Task: estimate the ML-r2SCAN with HSE06 band edges result for Ta on Nb's site in CuNb3O8 (P21/c) (in the growth that favours it most) (remark: further charges may be stable).
Answer: formation energy with Fermi level in mid gap -0.09 eV

Q: What does ML-r2SCAN with HSE06 band edges give for interstitial H in La2O3 (Ia-3) (in the growth that favours it most) (remark: further charges may be stable)?
A: The formation energy with Fermi level in mid gap is 0.56 eV.

Task: estimate the ML model of the study of a defect (r2SCAN+rVV10, against HSE06's band edges, with one trapped carrier's self-interaction removed) result for interstitial P in CdIn4As4S (R3m) (remark: further charges may be stable).
Answer: defect's formation energy in mid-gap, under the growth that favours it 2.38 eV

Q: What does ML-r2SCAN+rVV10 with HSE06 band edges give for a Sb substitutional on Te (Sb_Te) in InSiTe3 (#162) (at the chemical potential limit most favorable to the defect) (remark: further charges may be stable)?
A: The formation energy with Fermi level in mid gap is 0.98 eV.

Q: What does an ML model of the study of a defect (r2SCAN+rVV10, against HSE06's band edges, with one trapped carrier's self-interaction removed) give for a Sr substitutional on Sc (Sr_Sc) in CaDyScSe4 (#62) (remark: further charges may be stable)?
A: The defect's formation energy in mid-gap, under the growth that favours it is 0.67 eV.

Task: estimate the ML-r2SCAN with HSE06 band edges result for a Sn-on-Se antisite (Sn_Se) in SnFeSe2 (#33) (at the chemical potential limit most favorable to the defect) (remark: further charges may be stable).
Answer: formation energy with Fermi level in mid gap 1.99 eV

Q: What does ML-r2SCAN+rVV10 with HSE06 band edges give for Zn in an interstitial position (Zn_i) in CaS2 (#15) (at the chemical potential limit most favorable to the defect) (remark: further charges may be stable)?
A: The formation energy with Fermi level in mid gap is 2.58 eV.

Q: What does ML-r2SCAN with HSE06 band edges give for a Se substitutional on Sb (Se_Sb) in NaSbS2 (#15) (at the chemical potential limit most favorable to the defect) (remark: further charges may be stable)?
A: The formation energy with Fermi level in mid gap is 0.40 eV.

Q: What does ML-r2SCAN with HSE06 band edges give for an Al substitutional on Si (Al_Si) in CaSiN2 (#61) (at the chemical potential limit most favorable to the defect) (remark: further charges may be stable)?
A: The formation energy with Fermi level in mid gap is 0.21 eV.

Task: estimate the ML-r2SCAN+rVV10 with HSE06 band edges result for a missing Se atom (v_Se) in BaLaCuSe3 (#63) (at the chemical potential limit most favorable to the defect) (remark: further charges may be stable).
Answer: formation energy with Fermi level in mid gap 2.70 eV

Q: What does an ML model of the study of a defect (r2SCAN+rVV10, against HSE06's band edges) give for H in an interstitial position (H_i) in CsTbS2 (#166) (remark: further charges may be stable)?
A: The defect's formation energy in mid-gap, under the growth that favours it is 1.50 eV.

Task: estimate the ML-r2SCAN with HSE06 band edges result for Fe on Eu's site in Eu2SiO4 (Pnma) (in the growth that favours it most) (remark: further charges may be stable).
Answer: formation energy with Fermi level in mid gap 1.50 eV

Task: estimate the ML model of the study of a defect (r2SCAN, against HSE06's band edges) result for Si on Ga's site in GaAlSb2 (R3m) (remark: further charges may be stable).
Answer: defect's formation energy in mid-gap, under the growth that favours it 0.70 eV

Q: What does ML-r2SCAN with HSE06 band edges give for Si on Ga's site in In3GaO6 (R-3) (in the growth that favours it most) (remark: further charges may be stable)?
A: The formation energy with Fermi level in mid gap is -0.70 eV.

Task: estimate the ML-r2SCAN with HSE06 band edges result for interstitial O in Lu3ScO6 (Cmc21) (in the growth that favours it most) (remark: further charges may be stable).
Answer: formation energy with Fermi level in mid gap 0.77 eV

Task: estimate the ML-r2SCAN with HSE06 band edges result for a Pd substitutional on O (Pd_O) in (H3O)LiSO4 (#33) (at the chemical potential limit most favorable to the defect) (remark: further charges may be stable).
Answer: formation energy with Fermi level in mid gap 3.17 eV

Q: What does ML-r2SCAN+rVV10 with HSE06 band edges give for a N substitutional on Nd (N_Nd) in Nd5AgSe8 (#82) (at the chemical potential limit most favorable to the defect) (remark: further charges may be stable)?
A: The formation energy with Fermi level in mid gap is 3.47 eV.

Q: What does an ML model of the study of a defect (r2SCAN, against HSE06's band edges) give for an Au substitutional on Cd (Au_Cd) in CdGeP2 (#122) (remark: further charges may be stable)?
A: The defect's formation energy in mid-gap, under the growth that favours it is 0.79 eV.

Task: estimate the ML-r2SCAN with HSE06 band edges result for a missing Te atom (v_Te) in Fe6TeO12 (#148) (at the chemical potential limit most favorable to the defect) (remark: further charges may be stable).
Answer: formation energy with Fermi level in mid gap 7.41 eV

Task: estimate the ML-r2SCAN with HSE06 band edges result for an O substitutional on P (O_P) in ZnP2 (#14) (at the chemical potential limit most favorable to the defect) (remark: further charges may be stable).
Answer: formation energy with Fermi level in mid gap 2.18 eV

Q: What does an ML model of the study of a defect (r2SCAN, against HSE06's band edges) give for a Zr substitutional on Ac (Zr_Ac) in NaAc2TaO6 (#14) (remark: further charges may be stable)?
A: The defect's formation energy in mid-gap, under the growth that favours it is 0.21 eV.

Q: What does ML-r2SCAN with HSE06 band edges give for a P substitutional on C (P_C) in RbB5C7N4 (#156) (at the chemical potential limit most favorable to the defect) (remark: further charges may be stable)?
A: The formation energy with Fermi level in mid gap is 2.10 eV.

Q: What does an ML model of the study of a defect (r2SCAN, against HSE06's band edges) give for a Cu interstitial (Cu_i) in Co3Cu3As2S8 (#1) (remark: further charges may be stable)?
A: The defect's formation energy in mid-gap, under the growth that favours it is 1.37 eV.

Task: estimate the ML-r2SCAN with HSE06 band edges result for interstitial H in InNbO4 (I41/amd) (in the growth that favours it most) (remark: further charges may be stable).
Answer: formation energy with Fermi level in mid gap 0.06 eV